Machine-learning estimates, not calculations

crystal, symmetry, case, functional, remark, result
zinc-blende GaAs, -, Ca on Ga's site next to Zn on Ga's site, ML-HSE06, shallow levels aren't counted, -1/-2 transition level relative to the CBM (downward) 1.06 eV
beta-Si3N4, -, Ca on Si's site next to Ti on Si's site, surrogate HSE06, shallow levels aren't counted, transition level for 0/-1 relative to the VBM 1.45 eV
fluorite CaF2, -, nearest-neighbor pair of a Na atom occupying a Ca site and a Ge_Ca substitution, ML-estimated HSE06, -, neutral binding energy 3.68 eV
2H-MoS2, P63/mmc, complex of As replacing a S atom and a Ta atom occupying a Mo site, ML-predicted HSE06, shallow levels aren't counted, energy of the -1/-2 transition below the conduction band bottom 0.48 eV
bcc W, -, H_W with a neighbouring V_W, ML-r2SCAN, -, kinetic barrier to long-range diffusion 1.26 eV
sphalerite ZnTe, -, 1NN complex of an extra Mn atom between lattice sites with one F atom in place of a host Te atom, ML-HSE06, -, charge-conserving binding energy for F_Te(+1) + Mn_i(0) → F_Te–Mn_i(+1) 0.71 eV
3C-SiC, F-43m, P_Si-Be_i pair, estimated HSE06, -, binding energy (positive if they attract) (Fermi level at the valence band's top) -1.09 eV
BeO, P63mc, "Ga migration by the interstitial mechanism, wurtzite, charge +1", ML-predicted r2SCAN, -, diffusion barrier 0.8 eV
wurtzite ZnO, P63mc, Ti substituting for Zn immediately neighbouring a single Na atom replacing Zn, estimated HSE06, -, binding energy of the +1 complex 1.13 eV
zinc-blende CdTe, -, Sb atom at an interstitial site with charge 0, ML-r2SCAN, -, migration barrier 0.63 eV
m-HfO2, -, N at an interstitial site as a nearest neighbour of In substituting for Hf, ML-estimated HSE06, shallow levels aren't counted, transition level above valence band (+2/+1) 1.36 eV
zinc-blende ZnS, -, interstitial W atom carrying total charge +1, ML-estimated r2SCAN, -, rate-limiting migration barrier 1.04 eV
BAs, -, "+2 state of Hf_int, zinc-blende", surrogate r2SCAN, -, diffusion barrier 2.68 eV
zinc-blende ZnSe, F-43m, vacancy left by a missing Zn atom paired with a single Al atom replacing Zn at nearest-neighbour distance, surrogate HSE06, -, pair binding energy (Al_Zn(+1) + v_Zn(-1) → Al_Zn–v_Zn(0)) 0.57 eV
α-quartz SiO2, -, Te substituting for O paired with substitutional Y on the Si sublattice, surrogate HSE06, shallow levels aren't counted, transition level for +1/0 relative to the VBM 2.82 eV
α-Al2O3, -, Ca_Al-N_i pair, ML-HSE06, shallow levels aren't counted, location of ε(0/-1) above the valence band edge 3.39 eV
Cu2O, -, "Bi_i with charge +1, cuprite", estimated HSE06, -, long-range migration barrier 0.57 eV
monoclinic ZrO2, P21/c, B_Zr-Y_Zr complex, estimated HSE06, shallow levels aren't counted, energy of the 0/-2 transition below the conduction band bottom 3.79 eV
InP, F-43m, "interstitial ruthenium diffusion, zinc-blende, charge 0", ML-estimated HSE06, -, diffusion barrier 0.95 eV
h-BN, P63/mmc, potassium in place of one boron atom next to an Y_B substitution, ML-HSE06, -, binding energy for E_F pinned at the conduction band's bottom 0.7 eV
La2O3, -, "diffusing Lu interstitials, q = +3, hexagonal", ML-predicted r2SCAN, -, migration energy 1.55 eV
bulk 2H-WSe2, -, first-neighbour pair formed by the Zr-on-W substitution and a single H interstitial, surrogate HSE06, -, fixed-charge binding energy for Zr_W(-1) + H_i(+1) → Zr_W–H_i(0) 0.74 eV
"Hf0.5Zr0.5O2 in hafnia's polar orthorhombic form, with Hf and Zr in alternate (001) planes", -, "fluorine atom occupying an oxygen site paired with an extra, interstitial chromium atom", surrogate HSE06, shallow levels aren't counted, charge transition level (+5/+4) below the conduction band minimum 4.5 eV
wurtzite GaN, -, interstitial Ag carrying total charge +1, ML-estimated r2SCAN, -, migration energy 0.65 eV